Estimated by a model fitted to DFT

At the surrogate r2SCAN+rVV10 level, a Rh2P(100)/ScPtSb(100) stack (remark: this method failed a lab check: work of separation) shows a separation work of 3.22 J m⁻². According to surrogate r2SCAN+rVV10, a NiSb(0001)/Ti5Se4(110) stack has a separation work of 1.92 J m⁻². At the surrogate r2SCAN+rVV10 level, a RhTe(10-10)/NiGe(001) stack shows a separation work of 1.59 J m⁻². According to surrogate r2SCAN+rVV10, a KH(100)/KI(100) stack has a separation work of 0.19 J m⁻².